| Compound | Space group | Functional | Elastic constant (C12) [GPa] |
|---|---|---|---|
| Ti6AlAs2 | P-62m | ML-r²SCAN | 95 |
| Al2B3 | Cmcm | ML-r²SCAN | 85 |
| Mn3Fe7Ge2 | I4/mmm | ML-r²SCAN | 102 |
| Sc3Au2Zn7 | R-3m | ML-r²SCAN | 73 |